Estimated by a model fitted to DFT

With surrogate HSE06, we obtain for P at a site normally held by O and Ca substituting for Hf on neighbouring sites in monoclinic HfO2 a binding energy (positive if they attract) (Ca_Hf(0) + P_O(+5) → Ca_Hf–P_O(+5)) of 3.25 eV.
Calculations on the nearest-neighbour pair of interstitial Cr and Nb at a site normally held by Zr in monoclinic ZrO2 with estimated HSE06 (remark: shallow levels aren't counted) yield a -1/-2 level relative to the VBM of 5.05 eV.